Approximate values from a learned model for possibly hypothetical materials (not first-principles results)

ML-r2SCAN gives Cs2SnGe3S9 (space group P63/m) a lattice contribution to the thermal conductivity at 300 K (directional average, single isotope per element, r2SCAN + BTE) of 0.9 W/m-K.

ML-HSE06+D3 predicts that Mo2O4(SbO4)F (space group P-421m) has an estimated band gap E_g of 3.2 eV.

ML-r2SCAN gives La3Mg6Be3Fe7Ge4 (space group I4/mmm) a bulk modulus B of 72 GPa.

ML-r²SCAN and r²SCAN+rVV10 gives Ga3P2Pt3Se10S2 (space group P-1) a high-frequency relative permittivity of 7.8.

ML-r²SCAN+rVV10 predicts that Sr6GaFe2Bi3Se15 (space group C2) has a ΔH_f of -1.3 eV atom⁻¹.

ML-HSE06+SOC gives Al0.125Ga0.875As0.875Sb0.125/GaAs0.125P0.875 on GaP(001) (remark: this method failed a lab check) a barrier height for electrons going from the first layer to the second layer of 0.2 eV.

ML-r²SCAN+rVV10 gives NbMo3O11 (space group P21/m) a ΔH_f of -2.3 eV atom⁻¹.

ML-r2SCAN gives Zr3Al10Zn2Re21 (space group Amm2) an α_V/3 at 300 K of 6 ppm/°C.

ML-evGW0 gives KSr3Br7 (space group Cmcm) an estimated band gap E_g of 7.2 eV.

ML-r2SCAN predicts that NiHf2S4 (space group P-1) has a static dielectric constant κ of 22.

ML-r2SCAN predicts that LiZnMoO4F (space group Cc) has a ΔH_f of -2.2 eV atom⁻¹.

ML-r²SCAN with HSE06 band edges predicts that ZrGe on SiGe(001) (remark: this method failed a lab check) has a Schottky barrier to the conduction band of 0.6 eV.

ML-r2SCAN predicts that a neutral missing O atom (v_O) in Ag2Cr2O7 (space group P-1) (O-rich conditions) has a formation energy of 2.2 eV.

ML-r2SCAN predicts that Cs3KHf2O6 (space group Pma2) has a shear modulus of 16 GPa.

ML-r²SCAN+U predicts that Rb2FeGeO4 (space group I-4) has a bulk modulus B of 63 GPa.

ML-RPBE predicts that the (201) surface of Pd8Ga2P (space group C2/m) has an OH adsorption energy (RPBE) of 0.4 eV.